Surrogate-model predictions

ML-predicted HSE06 gives a nearest-neighbor pair of a F atom occupying an O site and an As atom occupying a Hf site in monoclinic HfO2 (remark: shallow levels aren't counted) a 0/-2 ionization level above the VBM of 4.53 eV.

estimated HSE06 predicts that the Cr_i defect next to an interstitial Cr atom in silicon has a binding energy for all-neutral constituents of 0.98 eV.

ML-HSE06 gives W replacing a Ga atom beside N replacing an As atom in zinc-blende GaAs (F-43m) a pair binding energy at total charge -1 of 0.64 eV.

surrogate HSE06 gives the 1NN complex of the Si_N substitutional defect with a single Cl atom replacing N in h-BN a binding energy (positive if they attract) (between neutral defects) of 2.74 eV.

ML-predicted HSE06 predicts that the nearest-neighbour configuration of one N atom in place of a host O atom and a single As atom replacing Y in cubic Y2O3 (Ia-3) (remark: shallow levels aren't counted) has a position of the -1/-3 level above the VBM of 4.62 eV.

estimated HSE06 predicts that interstitial K next to interstitial Na in 2H-WSe2 (P63/mmc) has a binding energy (positive if they attract) (between neutral defects) of -0.33 eV.

estimated HSE06 gives Mg on Ga's site next to Na on Ga's site in zinc-blende GaSb (F-43m) a binding energy associated with Mg_Ga(-1) + Na_Ga(0) + h⁺ → Mg_Ga–Na_Ga(0) of 0.25 eV.

ML-estimated HSE06 predicts that a nearest-neighbor pair of interstitial manganese and carbon substituting for oxygen in bixbyite In2O3 (Ia-3) has an energy released by the reaction C_O(+2) + Mn_i(0) → C_O–Mn_i(+2) of 0.97 eV.

estimated HSE06 gives mobile interstitial Mo, q = 0 in wurtzite AlN a hopping barrier for long-range diffusion of 2.32 eV.

ML-predicted HSE06 predicts that the Fe_Ga-Ga_i pair in wurtzite GaN has a binding energy for Fe_Ga(-1) + Ga_i(+1) → Fe_Ga–Ga_i(0) of 1.95 eV.

surrogate HSE06 predicts that the Al_Si-O_i pair in α-quartz SiO2 (remark: shallow levels aren't counted) has a transition level above valence band (+2/+1) of 0.24 eV.

ML-estimated HSE06 gives Cl in place of one O atom next to a Sr atom occupying a Ti site in rutile TiO2 (remark: shallow levels aren't counted) a +1/-1 level, VBM-referenced of 0.7 eV.

ML-predicted HSE06 gives the Mg_Zn substitutional defect with one In atom in place of a host Zn atom as its nearest neighbour in zinc-blende ZnSe an equilibrium binding energy at mid-gap of 0.05 eV.

ML-estimated r2SCAN gives Te(i) carrying total charge +2 in GaP (zinc-blende) a migration barrier of 1.4 eV.

ML-HSE06 predicts that interstitially diffusing Si [+4] in SnO (P4/nmm) (tetragonal) has a long-range migration barrier of 1.44 eV.

estimated HSE06 predicts that the C_O-Sc_Mg pair in rock-salt MgO (remark: shallow levels aren't counted) has a transition level for +1/0 relative to the VBM of 2.64 eV.

surrogate HSE06 predicts that a nearest-neighbor pair of interstitial Fe and Fe on the Hf site in HfZrO4 (Pc) (an ordered alloy) has a binding energy of the pair in charge state -2 of 0.58 eV.

estimated HSE06 predicts that the Cr interstitial next to the N_Si substitutional defect in 4H-SiC (P63mc) has a binding energy when E_F lies at the conduction band's bottom of 2.25 eV.

ML-HSE06 gives vanadium in an interstitial position adjacent to a carbon-on-silicon substitution in zinc-blende Si0.5Ge0.5 (F-43m) (ordered arrangement of the alloy atoms) an Eb (Fermi level in the middle of the gap, positive = bound) of 0.32 eV.

ML-HSE06 gives the La_In-Co_i pair in ZB InP (remark: shallow levels aren't counted) a E_C − ε(+2/+1) of 1.08 eV.

ML-predicted HSE06 predicts that Zn on Al's site next to interstitial C in alpha-Al2O3 (R-3c) (remark: shallow levels aren't counted) has a +1/0 thermodynamic level (from VBM) of 3.01 eV.

estimated HSE06 predicts that a complex of substitutional Ge on the Ca sublattice and substitutional Mg on the Ca sublattice in fluorite CaF2 has a E_B (neutral) of 0.24 eV.

estimated HSE06 gives a complex of a P_O substitution and a K_i interstitial in wurtzite ZnO a binding energy of the 0 complex of 0.74 eV.

ML-predicted HSE06 predicts that the Ca_Si-Mg_Si pair in β-Si3N4 has a binding energy evaluated at the valence band's top of 1.83 eV.